# Values estimated by a neural network for materials that may not exist

TeO2 (space group P212121), interstitial Br by an ML model of the study of a defect (r2SCAN, against HSE06's band edges) (remark: further charges may be stable) -> E_form (mid-gap Fermi level, growth conditions favoring the defect) 2.65 eV
gallium monophosphide (space group P6₃mc), substitutional Si impurity at the P site, growth conditions giving the lowest defect formation energy by ML-r2SCAN with HSE06 band edges (remark: further charges may be stable) -> ΔHf (EF = E_VBM + Eg/2) 0.33 eV